formula, functional, remark, result
PbHfO3/K0.5Na0.5NbO3 on SrTiO3(001), an ML model of a dielectric-dependent hybrid + SOC, this method failed a lab check, conduction-band offset (K₀.₅Na₀.₅NbO₃ minus PbHfO₃) -0.86 eV
β-(AlₓGa₁₋ₓ)₂O₃ (x = 0.375)/β-Al₀.₅In₀.₂₅Ga₁.₂₅O₃ grown on β-Al₀.₇₅In₀.₅Ga₀.₇₅O₃(001), an ML model of a dielectric-dependent hybrid + SOC, this method failed a lab check, conduction-band offset (β-Al₀.₅In₀.₂₅Ga₁.₂₅O₃ minus β-Al₀.₇₅Ga₁.₂₅O₃) -0.38 eV
β-In0.25Ga1.75O3/β-Al0.25In0.25Ga1.5O3 on β-In0.25Ga1.75O3(001), an ML model of a dielectric-dependent hybrid + SOC, this method failed a lab check, conduction-band offset (β-Al₀.₂₅In₀.₂₅Ga₁.₅O₃ minus β-In₀.₂₅Ga₁.₇₅O₃) 0.15 eV
LaScO₃/BaSnO₃ grown on LaInO₃(001), an ML model of a dielectric-dependent hybrid + SOC, this method failed a lab check, conduction-band offset (BaSnO₃ minus LaScO₃) -3.51 eV
β-Ga2O3/β-AlIn0.25Ga0.75O3 on β-Ga2O3(−201), an ML model of a dielectric-dependent hybrid + SOC, this method failed a lab check, conduction-band offset (β-AlIn₀.₂₅Ga₀.₇₅O₃ minus β-Ga₂O₃) 0.64 eV
KTaₓSb₁₋ₓO₃ (x = 0.25)/NaNbO₃ grown on KTa₀.₂₅Nb₀.₇₅O₃(001), an ML model of a dielectric-dependent hybrid + SOC, this method failed a lab check, conduction-band offset (NaNbO₃ minus KTa₀.₂₅Sb₀.₇₅O₃) 0.64 eV
SrZrₓHf₁₋ₓO₃ (x = 0.25)/LaScₓY₁₋ₓO₃ (x = 0.25) grown on LaInO₃(001), an ML model of a dielectric-dependent hybrid + SOC, this method failed a lab check, conduction-band offset (LaSc₀.₂₅Y₀.₇₅O₃ minus SrZr₀.₂₅Hf₀.₇₅O₃) 0.97 eV
KₓAg₁₋ₓNbO₃ (x = 0.5)/BaₓPb₁₋ₓHfO₃ (x = 0.5) grown on K₀.₅Ag₀.₅NbO₃(001), an ML model of a dielectric-dependent hybrid + SOC, this method failed a lab check, conduction-band offset (Ba₀.₅Pb₀.₅HfO₃ minus K₀.₅Ag₀.₅NbO₃) 1.48 eV
SrₓCa₁₋ₓZrO₃ (x = 0.5)/AgTaₓNb₁₋ₓO₃ (x = 0.75) grown on BiInO₃(001), an ML model of a dielectric-dependent hybrid + SOC, this method failed a lab check, conduction-band offset (AgTa₀.₇₅Nb₀.₂₅O₃ minus Sr₀.₅Ca₀.₅ZrO₃) -2.03 eV
BaSnO₃/KₓNa₁₋ₓNbO₃ (x = 0.5) grown on LaScO₃(001), an ML model of a dielectric-dependent hybrid + SOC, this method failed a lab check, conduction-band offset (K₀.₅Na₀.₅NbO₃ minus BaSnO₃) 0.01 eV
β-AlIn0.25Ga0.75O3/β-AlIn0.5Ga0.5O3 on β-Al1.5Ga0.5O3(010), an ML model of a dielectric-dependent hybrid + SOC, this method failed a lab check, conduction-band offset (β-AlIn₀.₅Ga₀.₅O₃ minus β-AlIn₀.₂₅Ga₀.₇₅O₃) -0.69 eV
β-Al₁.₅In₀.₂₅Ga₀.₂₅O₃/β-AlGaO₃ grown on β-Al₀.₂₅In₀.₂₅Ga₁.₅O₃(010), an ML model of a dielectric-dependent hybrid + SOC, this method failed a lab check, conduction-band offset (β-AlGaO₃ minus β-Al₁.₅In₀.₂₅Ga₀.₂₅O₃) 0.09 eV
YScTe3/BaSnO3 on LaScO3(001), an ML model of a dielectric-dependent hybrid + SOC, this method failed a lab check, conduction-band offset (BaSnO₃ minus YScTe₃) -1.38 eV
β-(InₓGa₁₋ₓ)₂O₃ (x = 0.25)/β-Al₁.₂₅In₀.₅Ga₀.₂₅O₃ grown on β-AlGaO₃(010), an ML model of a dielectric-dependent hybrid + SOC, this method failed a lab check, conduction-band offset (β-Al₁.₂₅In₀.₅Ga₀.₂₅O₃ minus β-In₀.₅Ga₁.₅O₃) 0.94 eV
KTaO3/BiInO3 on KTaO3(001), an ML model of a dielectric-dependent hybrid + SOC, this method failed a lab check, conduction-band offset (BiInO₃ minus KTaO₃) 0.68 eV
AgNbO₃/KNbO₃ grown on KTaO₃(001), an ML model of a dielectric-dependent hybrid + SOC, this method failed a lab check, conduction-band offset (KNbO₃ minus AgNbO₃) -0.01 eV
β-AlₓIn₁₋ₓGaO₃ (x = 0.5)/β-(AlₓGa₁₋ₓ)₂O₃ (x = 0.125) grown on β-AlGaO₃(010), an ML model of a dielectric-dependent hybrid + SOC, this method failed a lab check, conduction-band offset (β-Al₀.₂₅Ga₁.₇₅O₃ minus β-Al₀.₅In₀.₅GaO₃) 0.47 eV
BaₓSr₁₋ₓHfO₃ (x = 0.5)/BaSnₓTi₁₋ₓO₃ (x = 0.25) grown on SrHfO₃(001), an ML model of a dielectric-dependent hybrid + SOC, this method failed a lab check, conduction-band offset (BaSn₀.₂₅Ti₀.₇₅O₃ minus Ba₀.₅Sr₀.₅HfO₃) -2.09 eV
SrZrₓTi₁₋ₓO₃ (x = 0.25)/LaₓY₁₋ₓScO₃ (x = 0.5) grown on NdScO₃(001), an ML model of a dielectric-dependent hybrid + SOC, this method failed a lab check, conduction-band offset (La₀.₅Y₀.₅ScO₃ minus SrZr₀.₂₅Ti₀.₇₅O₃) 2.53 eV
PbHfₓTi₁₋ₓO₃ (x = 0.25)/BaZrₓGe₁₋ₓO₃ (x = 0.5) grown on Sr₀.₅Pb₀.₅SnO₃(001), an ML model of a dielectric-dependent hybrid + SOC, this method failed a lab check, conduction-band offset (BaZr₀.₅Ge₀.₅O₃ minus PbHf₀.₂₅Ti₀.₇₅O₃) 2.46 eV
β-Al₀.₂₅In₀.₂₅Ga₁.₅O₃/β-(AlₓIn₁₋ₓ)₂O₃ (x = 0.75) grown on β-Ga₂O₃(001), an ML model of a dielectric-dependent hybrid + SOC, this method failed a lab check, conduction-band offset (β-Al₁.₅In₀.₅O₃ minus β-Al₀.₂₅In₀.₂₅Ga₁.₅O₃) 0.78 eV
KNbO₃/Ca₀.₅Pb₀.₅Hf₀.₇₅Ti₀.₂₅O₃ grown on BaTiO₃(001), an ML model of a dielectric-dependent hybrid + SOC, this method failed a lab check, conduction-band offset (Ca₀.₅Pb₀.₅Hf₀.₇₅Ti₀.₂₅O₃ minus KNbO₃) 1.53 eV
NaₓAg₁₋ₓNbO₃ (x = 0.5)/YGaₓLu₁₋ₓO₃ (x = 0.75) grown on Ba₀.₅Pb₀.₅TiO₃(001), an ML model of a dielectric-dependent hybrid + SOC, this method failed a lab check, conduction-band offset (YGa₀.₇₅Lu₀.₂₅O₃ minus Na₀.₅Ag₀.₅NbO₃) 2.91 eV
CsNbO₃/LaₓBi₁₋ₓGaO₃ (x = 0.5) grown on SrTiO₃(001), an ML model of a dielectric-dependent hybrid + SOC, this method failed a lab check, conduction-band offset (La₀.₅Bi₀.₅GaO₃ minus CsNbO₃) 1.68 eV